# Properties predicted by machine learning for possibly hypothetical materials

- tetragonal WRuTi₂ (space group P4₂mc): ML-DFT-r2SCAN ρ(300 K) 11.5 uOhm cm
- cubic Mn₃CTb (space group Pm3̄m): ML-DFT-PBEsol ρ(300 K) 84 uOhm cm
- La2MgGe2 (space group P4/mbm): ML-DFT-r2SCAN ρ(300 K) 66 uOhm cm
- monoclinic ZrTi₂O (space group Cc): ML-DFT-r2SCAN ρ(300 K) 69 uOhm cm
- tetragonal Zn₂₈Mn₁₂Sr₇P₂₈ (space group P4/mmm): ML-DFT-r2SCAN ρ(300 K) 94 uOhm cm
- BaSr8Ni2As7P (space group P42/mmc): ML-PBEsol with spin–orbit coupling ρ(300 K) 99 uOhm cm
- cubic In₈N₇ (space group Fm3̄m): ML-DFT-PBEsol ρ(300 K) 52 uOhm cm
- orthorhombic Ni₃Co₃Mo (space group Imm2): ML-DFT-r2SCAN ρ(300 K) 28.5 uOhm cm
- cubic BiAuCa: ML-PBEsol with spin–orbit coupling ρ(300 K) 34.3 uOhm cm
- orthorhombic Cr₁₀Sc₃Zr₂ (space group P2₁2₁2): ML-DFT-r2SCAN ρ(300 K) 124 uOhm cm
- hexagonal W₃Ta₄ (space group P6/mmm): ML-DFT-r2SCAN ρ(300 K) 15.5 uOhm cm
- orthorhombic Sn₈Ag₃Mg₃ (space group Immm): ML-DFT-r2SCAN ρ(300 K) 32.0 uOhm cm